crystal	theory	remark	work of separation [J/m²]
KF (100)/CsHgF$_3$ (110) junction	ML-r2SCAN+rVV10	this method failed a lab check	0.40
KPrS$_2$ (0001)/Ga$_2$AsP (001) [zincblende (100)] junction	ML-r2SCAN+rVV10	this method failed a lab check	0.56
cubic CdSe (110)/V$_2$GaC (0001) junction	ML-r2SCAN+rVV10	this method failed a lab check	2.63
LaOBr (001)/Lu$_2$O$_3$ (110) junction	ML-r2SCAN+rVV10	this method failed a lab check	0.39
ZrSe$_3$ (001)/Ti$_2$AlC (0001) junction	ML-r2SCAN+rVV10	this method failed a lab check	3.30
Fm-3m PrH2(110) on P4/nmm Ba2OTe(001)	ML-r2SCAN+rVV10	this method failed a lab check	0.48
TiO$_2$ (110) [P4$_2$/mnm]/La$_2$Si$_2$O$_7$ (011) junction	ML-r2SCAN+rVV10	this method failed a lab check	0.85
NaI (110)/ferroelectric orthorhombic ZrO$_2$ (110) junction	ML-r2SCAN+rVV10	this method failed a lab check	0.73
Ca$_2$Ge (100)/IrSb$_2$ (110) [Pnnm] junction	ML-r2SCAN+rVV10	this method failed a lab check	1.71
AlGaAs$_2$ (100) [zincblende (110)]/TaSi$_2$ (0001) junction, lattice match 2	ML-r2SCAN+rVV10	this method failed a lab check	1.83
WO$_3$ (001)/rhombohedral Al$_2$O$_3$ (0001) junction, lattice match 3	ML-r2SCAN+rVV10	this method failed a lab check	0.64
LiCl (100)/BaO$_2$ (001) junction	ML-r2SCAN+rVV10	this method failed a lab check	0.35